Surrogate-model predictions

| compound | functional | work of separation [J/m²] |
|---|---|---|
| thorium monoselenide (100)/palladium diarsenide (100) interface | estimated r2SCAN+rVV10 | 2.25 |